Approximate values from a learned model (not calculations)

a-BaSiN2 gate dielectric on 4H-SiC; ML-r2SCAN with hybrid band edges (remark: a learned potential made the glass; this method failed a lab check); ΔEc (BaSiN2 relative to 4H-SiC) 0.37 eV
a-Ho0.5Y0.5O1.09N0.27 gate dielectric on GaN; ML-r2SCAN with hybrid band edges (remark: a learned potential made the glass; this method failed a lab check; 4f levels left out); ΔEc (Ho0.5Y0.5O1.09N0.27 relative to GaN) 1.05 eV
a-Pr0.6Al0.4O1.5 gate dielectric on GaN; ML-r2SCAN with hybrid band edges (remark: a learned potential made the glass; this method failed a lab check; 4f levels left out); ΔEc (Pr0.6Al0.4O1.5 relative to GaN) 1.86 eV
amorphous Zr0.6Al0.4O1.8 on Si; ML-r2SCAN with hybrid band edges (remark: a learned potential made the glass; this method failed a lab check); ΔEc (Zr0.6Al0.4O1.8 relative to Si) 1.31 eV
amorphous Hf0.7Fe0.3O1.85 on Ga2AsP; ML-r2SCAN with hybrid band edges (remark: a learned potential made the glass; this method failed a lab check); ΔEc (Hf0.7Fe0.3O1.85 relative to Ga2AsP) 1.23 eV
a-La0.6Zr0.4O1.7 gate dielectric on InP; ML-r2SCAN with hybrid band edges (remark: a learned potential made the glass; this method failed a lab check); ΔEc (La0.6Zr0.4O1.7 relative to InP) 2.52 eV
a-Ga0.7Hf0.3O1.41N0.16 gate dielectric on 4H-SiC; ML-r2SCAN with hybrid band edges (remark: a learned potential made the glass; this method failed a lab check); ΔEc (Ga0.7Hf0.3O1.41N0.16 relative to 4H-SiC) -0.34 eV
a-Be0.6Ti0.4O1.4 gate dielectric on AlGaAs2; ML-r2SCAN with hybrid band edges (remark: a learned potential made the glass; this method failed a lab check); ΔEc (Be0.6Ti0.4O1.4 relative to AlGaAs2) 0.34 eV